Formula & Symmetry & Case & Theory & Remark & Result \\
\hline
trigonal MgBr2(0001)/cubic Si(111) junction, fit 3 & - & - & ML-r2SCAN+rVV10 with HSE06 band edges & - & hole barrier from the film into the substrate -2.89 eV \\
WO2(111) (tugarinovite structure)/NiAl(110) interface & - & - & ML-r2SCAN+rVV10 & this method failed a lab check & work of separation W_sep 1.67 J m⁻² \\
Zn6Ni7Pd14Au3 & #164 & Pd vacancy diffusion, path: the easiest & ML-r2SCAN on a learned potential's paths & - & migration energy barrier 0.96 eV \\
TaRh3/In2AsP(001) contact & - & - & ML-r2SCAN meta-GGA & - & interfacial energy 0.53 J m⁻² \\